Approximate values: calculated results with some random noise added.

Note on C on S's site next to a vacancy of S in 2H-WS2 (P63/mmc): E_bind (neutral defects, energy released on pairing) with approximate hybrid DFT (HSE06) is about 1.5 eV.
The approximate DFT (r2SCAN) value of the energy of the lowest-lying structure found with net charge 0 and pair distance 3.43 Å, referenced to the closest pair for a pair made of O-site Cl and Al-site Zn in α-aluminium oxide (No. 167) is about 0.55 eV.
The table lists the approximate hybrid DFT (HSE06) ΔEm for 3D migration for B-vacancy-assisted migration of B-site Ga in zincblende boron nitride (No. 216, -3 charge state) as about 3.6 eV.
The approximate hybrid DFT (HSE06) value of the E_bind (neutral defects, energy released on pairing) for a vacancy of O next to a vacancy of Zn in InGaZnO4 (P2/m, an ordered alloy) (remark: the host may rearrange around v_Zn(0)) is about 5.21 eV.
[approximate hybrid DFT (HSE06)] The interfacial interstitial energy relative to the main interface site for Cu as an interstitial at the interface of Si0.75Ge0.25 on Si(110) (1.19×10¹⁴ per cm²) (remark: the alloy is an ordered stand-in) is about -0.08 eV.
Our approximate DFT (r2SCAN) estimate of the ΔEm ([0 1 0] direction) for Zr_i diffusion in orthorhombic yttrium(III) fluoride (No. 62, +2 charge state, unpaired electrons: 2) (remark: If the spin changes on the way, to 0 unpaired electrons, the barrier in r2SCAN could be as low as 1.15 eV, or lower if opposite spins part; If the spin changes on the way, to 0 unpaired electrons, the barrier in HSE06 could be as low as 1.09 eV, or lower if opposite spins part) is 1.51 eV.
The approximate r2SCAN+rVV10 with HSE06 band edges functional places the barrier height for holes going from SnSe2 to Mo0.25W0.75Se2 for Mo0.25W0.75Se2 on SnSe2 (remark: this method failed a lab check: barrier for holes) at -0.9 eV.
System: Pnma PtSi(011) on Fdd2 PtF4(110) (remark: this method failed a lab check: a barrier's change between two metals on one substrate); functional: approximate r2SCAN+rVV10 with HSE06 band edges; p-type Schottky barrier height: 2.86 eV.
Entry for a pair made of a missing O atom and a missing Ti atom in anatase titanium(IV) oxide (remark: the host may rearrange around v_O–v_Ti(+1)): approximate hybrid DFT (HSE06) (1+/2-) charge transition level below the CBM = about 2.0 eV.
